Estimates from a network trained on simulations

| Compound | Space group | Method | Remark | Result |
|---|---|---|---|---|
| Rb3Cu2NpO6 | C2/m | ML-HSE06 | - | predicted band gap 2.8 eV |
| amorphous Hf₀.₆₄Si₀.₂Ta₀.₁₆Ox | - | ML-r²SCAN+rVV10 | a learned potential made the glass | formation energy -3.4 eV/atom |
| Bi₇O₁₁ | R3̄m, no. 166 | ML-r²SCAN+rVV10 | - | shear modulus 28 GPa |
| Na₂B₁₄P₂O₅N₁₄H₂ | P1̄, no. 2 | ML-r²SCAN+rVV10 | - | electron effective mass 0.8 electron masses |
| amorphous Ge–Sb–S (26 at.% Ge, 25 at.% Sb and 49 at.% S) | - | ML-r²SCAN+rVV10 | a learned potential made the glass | Young's modulus 26 GPa |
| Cr₆IrGe(111) slab | Pm3̄, no. 200 | ML-r²SCAN | - | surface energy 2.1 J/m² |
| AlP(001) with a CuGa₂ overlayer | - | ML-r²SCAN | - | interface energy 0.8 J/m² |
| Ca₂Be₃Zn₃O₇ | P1̄, no. 2 | ML-r²SCAN | - | shear modulus 58 GPa |
| amorphous Ag–Se–S (30 at.% Ag, 27 at.% Se and 43 at.% S) | - | ML-r²SCAN+rVV10 | a learned potential made the glass | formation energy 0.1 eV/atom |
| LiV₃N₄ | Pc, no. 7 | ML-r²SCAN | - | shear modulus 165 GPa |
| Cr3Ge on ZnSe(001) | - | ML-r²SCAN | - | interface energy 1.7 J/m² |
| Ti2SnC | P63/mmc | ML-PBEsol + spin-orbit coupling | - | phonon-limited resistivity at 300 K 14 μΩ cm |